Estimated by a model fitted to DFT

Formula  Space group  System  Functional  Migration barrier [eV]
monoclinic zirconia  P2₁/c  diffusion of interstitial cobalt, +3 charge state  estimated r2SCAN  3.37
fluorite-type calcium fluoride  Fm3̄m  diffusion of interstitial platinum, +2 charge state  ML-r2SCAN  2.18
In2O3  Ia-3  N migration by the interstitial mechanism, bixbyite, charge +1  surrogate r2SCAN  1.88
polar orthorhombic hafnium oxide  Pca2₁  diffusion of interstitial iron, +2 charge state  ML-estimated r2SCAN  2.64
diamond-cubic silicon  Fd3̄m  vacancy-assisted diffusion of substitutional niobium on silicon sites, -1 charge state  estimated r2SCAN  1.99
4H-silicon carbide  P6₃mc  vacancy-assisted diffusion of substitutional nickel on silicon sites, -1 charge state  ML-predicted HSE06  3.63
rutile titanium dioxide  P4₂/mnm  diffusion of interstitial bismuth, +5 charge state  ML-r2SCAN  1.8
zinc-blende ZnTe  F4̄3m  diffusion of interstitial bromine, +1 charge state  ML-r2SCAN  0.66
ZnS  F-43m  Hf migration by the interstitial mechanism, zinc-blende, charge +2  ML-predicted HSE06  1.35
hexagonal lanthanum oxide  P3̄m1  diffusion of interstitial arsenic, +5 charge state  ML-r2SCAN  2.07
rutile germanium dioxide  P4₂/mnm  diffusion of interstitial antimony, -1 charge state  ML-estimated r2SCAN  1.21
zinc-blende ZnSe  F4̄3m  diffusion of interstitial tin, +1 charge state  ML-r2SCAN  0.79
zircon-type hafnium silicate  I4₁/amd  vacancy-assisted diffusion of substitutional selenium on oxygen sites, +2 charge state  surrogate r2SCAN  3.16
rhombohedral yttrium oxyfluoride  R3̄m  diffusion of interstitial tantalum, +3 charge state  ML-HSE06  1.75
tetragonal strontium titanate  I4/mcm  diffusion of interstitial molybdenum, +4 charge state  ML-predicted r2SCAN  2.45
bulk 2H-tungsten diselenide  P6₃/mmc  diffusion of interstitial hafnium, +4 charge state  ML-HSE06  1.61
diamond-cubic carbon  Fd3̄m  diffusion of interstitial titanium, +2 charge state  ML-estimated HSE06  1.81
zinc-blende gallium antimonide  F4̄3m  diffusion of interstitial vanadium, +1 charge state  ML-predicted r2SCAN  0.77
diamond-cubic germanium  Fd3̄m  diffusion of interstitial antimony, +3 charge state  ML-r2SCAN  1.44
rhombohedral lithium tantalate  R3c  diffusion of interstitial sulfur, -2 charge state  ML-HSE06  1.19
orthorhombic yttrium fluoride  Pnma  diffusion of interstitial platinum, neutral  ML-predicted r2SCAN  1.16
bulk 2H-tungsten disulfide  P6₃/mmc  diffusion of interstitial phosphorus, -1 charge state  ML-predicted r2SCAN  1.04
fluorite-type nickel disilicide  Fm3̄m  vacancy-assisted diffusion of substitutional chlorine on nickel sites  surrogate r2SCAN  2.95
Al2O3  R-3c  Mn migration by the vacancy mechanism, corundum, on Al's site, paired with a vacancy of Al, charge -1  ML-estimated HSE06  2.77